Estimates from a network trained on simulations for known or invented materials.

CdB2O3F2 (P31m, No. 157); ML-DFT (r2SCAN); largest electromechanical coupling k_t² 11.3 %
SnSi2O5 (P1, No. 1); ML-r²SCAN+rVV10 and r²SCAN; largest electromechanical coupling k_t² 17.2 %